Surrogate-model predictions

ML-r²SCAN predicts that N migration by the interstitial mechanism in InP [F-43m] (zinc-blende, charge -3) has a migration barrier of 1.7 eV.
ML-estimated r²SCAN predicts that N migration by the vacancy mechanism in CaF2 [Fm-3m] (fluorite-type, on F's site, paired with a vacancy of F, charge -1) has a migration barrier of 1.43 eV.
estimated r²SCAN predicts that Ca hopping between interstitial positions in zincblende gallium antimonide (2+ charge state) has a migration barrier of 1.28 eV.
ML-HSE06 predicts that vacancy-assisted diffusion of substitutional Y on Sc sites in bixbyite scandia (3- charge state) has a migration barrier of 2.66 eV.
surrogate r²SCAN gives Pt migration by the interstitial mechanism in ZrO2 [P42/nmc] (tetragonal, charge +4) a migration barrier of 2.37 eV.
surrogate r²SCAN gives Br hopping between interstitial positions in monoclinic hafnia (3+ charge state) a migration barrier of 2.4 eV.